A: TiGaGe has an ML-estimated specific resistance of 37 μΩ cm.